Machine-learning estimates, not calculations

monoclinic ZrO2 (space group P21/c), substitutional Ge on the Zr site next to Co at an interstitial site by estimated HSE06 (remark: shallow levels aren't counted) => E(+2/+1) − E_VBM 2.67 eV
HfZrO4 (space group Pc), Ga_Hf-Na_Hf complex, an ordered alloy by surrogate HSE06 => binding energy (positive if they attract) (Ga_Hf(-1) + Na_Hf(-1) → Ga_Hf–Na_Hf(-2)) 0.69 eV
silicon, 1NN complex of the Cr interstitial with the N interstitial by estimated HSE06 => binding energy of the +1 complex 1.46 eV
A-type La2O3, extra H atom between lattice sites directly beside Nb substituting for La by surrogate HSE06 => pair binding energy (Nb_La(-1) + H_i(-1) → Nb_La–H_i(-2)) 0.2 eV
cuprite Cu2O, Ba_Cu-Mn_i pair by ML-HSE06 (remark: shallow levels aren't counted) => transition level above valence band (+3/+2) 0.28 eV
SiGe, ordered as zinc blende (the real alloy is random), nearest-neighbor pair of substitutional selenium on the silicon sublattice and arsenic in place of one germanium atom by ML-estimated HSE06 => pair binding energy (As_Ge(+1) + Se_Si(0) + e⁻ → As_Ge–Se_Si(0)) 0.77 eV
wurtzite GaN, Hf on Ga's site next to W on Ga's site by ML-estimated HSE06 => energy released by the reaction Hf_Ga(+1) + W_Ga(+1) → Hf_Ga–W_Ga(+2) -0.21 eV
zinc-blende gallium phosphide, vanadium diffusing interstitially, 2+ charge state by ML-HSE06 => migration barrier 1.5 eV
BN (space group F-43m), Ba at a site normally held by B paired with the P_B substitutional defect at nearest-neighbour distance by ML-HSE06 => defect-pair binding energy for Ba_B(+1) + P_B(+2) → Ba_B–P_B(+3) -0.64 eV
monoclinic Ga2O3, complex of Nb at a Ga site and the O vacancy by ML-estimated HSE06 => binding energy in the neutral charge state 0.18 eV
monoclinic HfO2, C at an O site next to W substituting for Hf by surrogate HSE06 (remark: shallow levels aren't counted) => E(-1/-2) − E_VBM 4.77 eV
CdTe (space group F-43m), interstitial Si atoms [-2], zinc-blende by ML-r2SCAN => activation energy for migration 0.81 eV